Estimates, from a fitted model

For each compound: ML-estimated forbidden gap [eV]; ML-estimated Debye characteristic temperature [kelvins]; ML-estimated bulk modulus [GPa]
Ho₂Co₂Se₂O₃: 1.40 270 90
cubic Cu₁.₈Se₀.₃S₀.₇ (space group Fm-3m): 1.83 240 80
RbAuI2.3Cl0.7: 1.20 100 14
LaNi0.8Rh0.2O3: 0.49 410 160
LiMg₆NiB₇O₁₈: 5.07 760 140
Cu₀.₂₉₇Li₀.₆₇₇₁Ag₀.₀₅₈₉In₁.₀₁₁Te₁.₉₅₆: 1.25 180 30
Ag₃SI₀.₇Br₀.₃: 1.01 140 44
CuNbBr₂: 1.27 180 42
Ba2AlBiS5 (space group Cmc21): 2.28 230 45
orthorhombic Ba₄Se₃O₄ (space group Amm2): 1.81 210 46
RbAlSe3 (space group P21/c): 2.28 160 17
NaNbTe₂O₇: 3.54 320 46
KBaP: 1.31 200 27
Cd1.96Cu0.04NiWO6: 2.80 370 160
Ag₂S₀.₁O₀.₉: 1.59 150 75
rhombohedral Li₃MnCdN₃ (space group R-3): 1.10 480 80